Estimates for ideal, clean interfaces

Crystal	Method	Remark	Work of separation [J/m²]
LiZnP(110) [F$\bar{4}$3m]/GdTaO$_4$(001) [P2/c]	ML-estimated r²SCAN+rVV10	-	0.89
Ti(0001) on top of Al-terminated LiAlO$_2$(101)	ML-estimated r²SCAN+rVV10	this method failed a lab check: a work of adhesion's change between two substrates	2.57
P4/nmm LaCuOS(001) on Pmn21 Te2SO7(010)	ML-estimated r²SCAN+rVV10	-	0.26
Ir(110) [Fm$\bar{3}$m]/GdGaO$_3$(100) [Pnma]	ML-estimated r²SCAN+rVV10	this method failed a lab check: work of separation	2.45